Machine-learning estimates, not calculations

[estimated HSE06] bixbyite In2O3 (Ia-3), S on O's site next to S on O's site (remark: shallow levels aren't counted): +2/0 charge-state transition energy above the VBM = 1.95 eV